Machine-learning estimates, not calculations

When K migration by the interstitial mechanism in BN [F-43m] (zinc-blende, charge +1) is calculated with ML-HSE, the migration barrier is 1.88 eV.